- KSn (I41/acd): ML-r²SCAN CBM effective mass 0.51 m_e
- triclinic Zn5LiH10S5NO3 (P-1): ML-r2SCAN+rVV10 CBM effective mass 0.39 m_e
- monoclinic Tl2TaCs4NO8 (P2_1): ML-r2SCAN+U CBM effective mass 1.52 m_e
- orthorhombic SrBa2Te3 (Immm): ML-r2SCAN+rVV10 CBM effective mass 0.37 m_e